Compound & Space group & System & Theory & Remark & Result \\
\hline
tetragonal Co$_4$PbF$_{10}$ & I4/mmm, no. 139 & - & ML-DFT-r2SCAN & - & hole effective mass in the ab plane 10.1 mₑ \\
CaLa2CuAu2In3 & Amm2 & - & ML-DFT-r2SCAN & - & volume per atom 24.3 Å^3/atom \\
Hf2Ru5AlB2 & P3m1 & - & ML-DFT-r2SCAN & - & R at λ = 550 nm 45.6 % \\
monoclinic Ga$_2$CuGe$_2$Pt$_2$Rh & Pm, no. 6 & - & ML-DFT-r2SCAN & - & smallest principal value of unscreened ħω_p 3.91 eV \\
monoclinic Mn$_2$SnTe$_4$ & C2/m, no. 12 & - & ML-DFT-r2SCAN & - & heat of formation with spin-orbit effects included -0.36 eV atom⁻¹ \\
P21/c ZrO2(110) on Fm-3m MgO(100) & - & - & ML-r2SCAN+rVV10 with HSE06 band edges & - & conduction band discontinuity ΔE$_c$ (positive if higher in ZrO$_2$) -1.53 eV \\
amorphous W63Y37 oxide & - & - & ML-r2SCAN with HSE06's shift & a learned potential made the glass; this method failed a lab check & RI at 633 nm 1.917 \\
BaTiSiO5 & C2/c & (100) surface, from the bulk band edges & ML-DFT-r2SCAN & - & EA 3.40 eV \\